Estimated by a model fitted to DFT

Within ML-estimated HSE06, a complex of magnesium at an indium site and niobium replacing an indium atom in ZB InP (remark: shallow levels aren't counted) is found to have a thermodynamic charge transition level (0/-1) from the valence band of 1.3 eV. Mg on the Si site paired with a Si vacancy carrying total charge 0 in silicon was studied in ML-predicted HSE06, where its migration barrier equals 1.94 eV. C at a site normally held by O paired with substitutional Ti on the Al site at nearest-neighbour distance in theta-Al2O3 [C2/m] was studied in estimated HSE06, where its binding energy of the pair in charge state -2 equals 0.61 eV. Within surrogate HSE06, a complex of a germanium atom occupying a gallium site and a nitrogen atom occupying an antimony site in zinc-blende GaSb [F-43m] is found to have a binding energy (positive if they attract) (Ge_Ga(+1) + N_Sb(0) → Ge_Ga–N_Sb(+1)) of -0.12 eV. Within estimated HSE06, Zn replacing a C atom beside Ga in place of one C atom in diamond is found to have a pair binding energy at total charge 0 of 4.05 eV. Within estimated HSE06, interstitial H next to interstitial Mn in zinc-blende GaAs (remark: shallow levels aren't counted) is found to have a transition level above valence band (+1/0) of 0.63 eV. The P_Hf-Re_Hf complex in polar orthorhombic HfO2 was studied in ML-HSE06 (remark: shallow levels aren't counted), where its -5/-6 level relative to the VBM equals 5.52 eV. Silicon at an yttrium site paired with a copper atom at an interstitial site in bixbyite Y2O3 was studied in ML-estimated HSE06, where its binding energy in the neutral charge state equals 2.36 eV. Se at a site normally held by O next to S occupying one O site in wurtzite ZnO was studied in ML-HSE06 (remark: shallow levels aren't counted), where its charge transition level (+2/+1) below the conduction band minimum equals 2.05 eV. A missing Hf atom next to a Cr interstitial in Hf0.5Zr0.5O2 in hafnia's polar orthorhombic form, with Hf and Zr in alternate (001) planes was studied in surrogate HSE06, where its complex binding energy, v_Hf(-1) + Cr_i(+3) → v_Hf–Cr_i(+2) equals 4.52 eV. Within ML-predicted r2SCAN, F migration by the vacancy mechanism in CoSi2 [Fm-3m] (fluorite-type, on Si's site, paired with a vacancy of Si) is found to have an energy barrier for diffusion (excluding formation) of 2.07 eV. Within surrogate HSE06, F on O's site next to Si on O's site in β-Ga2O3 is found to have a binding energy (attraction positive) for F_O(+1) + Si_O(+5) → F_O–Si_O(+6) of -1.08 eV. Within ML-predicted HSE06, the La-on-Sc substitution directly beside a single Ge atom replacing Sc in bixbyite Sc2O3 (remark: shallow levels aren't counted) is found to have a CBM-referenced depth of ε(+1/-1) of 1.68 eV. Within ML-estimated HSE06, Zr on B's site next to a vacancy of B in BN [F-43m] (remark: shallow levels aren't counted) is found to have a +1/0 ionization level above the VBM of 0.95 eV. Within ML-HSE06, the B_Ge-Ca_Ge pair in alpha-quartz GeO2 [P3121] is found to have a pair binding energy (B_Ge(0) + Ca_Ge(0) → B_Ge–Ca_Ge(0)) of 1.94 eV. Y on the Si sublattice paired with B on the Si sublattice at nearest-neighbour distance in alpha-quartz SiO2 [P3221] was studied in surrogate HSE06, where its equilibrium binding energy at mid-gap equals -0.5 eV.